Predictions of a model fitted to DFT (not first-principles results).

* Al3C3Fe (P63/mmc, No. 194), Mg(Fe): ML-HSE06 (remark: further charges may be stable) transition level above valence band (0/-1) 0.15 eV
* PbPtTh (P-62m, No. 189): ML-PBEsol predicted band gap 0.00 eV
* Al21Ba14Cr4Sr7W (P-1, No. 2): ML-r2SCAN predicted band gap 0.00 eV
* CaWO4(001)/AgBr(100) interface: ML-r²SCAN+rVV10 with HSE06 band edges valence offset (film less substrate) -2.53 eV
* BBe9NO9 (Cm, No. 8), Mg(Be): ML-DD-RSH-CAM (remark: further charges may be stable) transition level above valence band (0/-1) 7.86 eV
* amorphous tantalum silicon yttrium oxynitride (Ta0.53Si0.33Y0.14O1.596N0.399): ML-r2SCAN (remark: a learned potential made the glass) formation energy -2.62 eV/atom
* NiGe(101)/InPO4(010) interface: ML-r²SCAN+rVV10 (remark: this method failed a lab check) work of separation 1.21 J/m²
* C22H30N2O12 (P-6m2, No. 187): ML-r²SCAN and r²SCAN+rVV10 static dielectric constant 3.66
* Bi2Rb2Te3 (R-3c, No. 167), v(Te)[0], Te-rich regime: ML-r²SCAN+rVV10 formation energy 1.86 eV
* LaNaNbRbSe5(102) surface (P4/nmm, No. 129): ML-r2SCAN ionization energy 4.86 eV
* a-P0.43La0.31W0.26O2.32: ML-r2SCAN (remark: a learned potential made the glass) static dielectric constant 10.3
* GeSrTe2 (Pm, No. 6): ML-r2SCAN static dielectric constant 26.0
* Al4BaRu (Pmma, No. 51): ML-r2SCAN bulk modulus 54 GPa
* I-43d Bi4Si3O12(110) on C2/m Ga2O3(100): ML-r²SCAN+rVV10 with HSE06 band edges valence offset (film less substrate) 0.61 eV
* Cr6Cu18MoRu2C9 (Pmmn), (010) surface: ML-PBEsol surface energy 1.83 J/m2
* a-Ge0.51Nb0.2Sr0.17Al0.12O1.87: ML-r²SCAN+rVV10 (remark: a learned potential made the glass) formation energy -2.39 eV/atom
* In2SnTe4 (P4/nnc, No. 126): ML-r²SCAN and r²SCAN+rVV10 electronic permittivity 12.4
* As2Ba2Mg (Ibam, No. 72), As(i), under the most favorable growth conditions for the defect: ML-r²SCAN+rVV10 with HSE06 band edges (remark: further charges may be stable) formation energy with Fermi level in mid gap 1.49 eV
* Ir in Ru at 650 K: ML-r2SCAN free energy of segregation to grain boundaries -0.16 eV
* Sr(111) coating on YF3(010) (β-YF3 structure): ML-r²SCAN+rVV10 with HSE06 band edges electron barrier 2.10 eV
* PtS(112) covered by Ti5Al2C3(0001): ML-r²SCAN+rVV10 with HSE06 band edges (remark: this method failed a lab check) electron barrier 0.70 eV
* RaAl2Se4 (I422): ML-r²SCAN+rVV10 bulk modulus 31.8 GPa
* Ba3O11Te4 (P-1, No. 2): ML-HSE06 electronic permittivity 3.45
* Fm-3m Al(100) on Pnma PrScO3(101), fit 3: ML-r²SCAN+rVV10 (remark: this method failed a lab check) work of separation 1.43 J/m²
* amorphous Tm0.9Ti0.1O1.55 on SiGe: ML-r²SCAN with hybrid band edges (remark: a learned potential made the glass; this method failed a lab check; 4f levels left out) electron barrier 2.03 eV
* interface between FeRu and a-HfO2: ML-r2SCAN (remark: a learned potential made the glass) unrelaxed work of separation 2.05 J/m²
* Sr(IO3)2 (Pa-3), (100) surface: ML-r2SCAN ionization energy 7.00 eV
* Ag6Zn2Ga3 (R-3m), neutral Ga vacancy, Ga-rich: ML-r2SCAN formation energy 0.20 eV
* Au8CsRbSb8(301) surface (I4/mmm, No. 139): ML-r2SCAN work function 4.05 eV
* Bi2MnO6Zr4 (P63/mcm, No. 193): ML-r2SCAN shear modulus 47.9 GPa
* junction between LaScO3 and CaTiO3 on PbHfO3(001): an ML model of a dielectric-dependent hybrid + SOC (remark: this method failed a lab check) electron barrier from the first layer into the second -2.43 eV
* C6H4BrNS3 (P21/c): ML-r²SCAN+rVV10 mean electron effective mass 4.7 m_e